film of Ti2AlC on 3C-SiC(110) by ML-r²SCAN with HSE06 band edges (remark: this method failed a lab check) -> electron barrier 0.44 eV